Output of a DFT surrogate for known or invented materials

- V$_{4}$GeRu$_{5}$ in P4/mmm: ML-r2SCAN magnetic moment per atom 0.296 Bohr magnetons per atom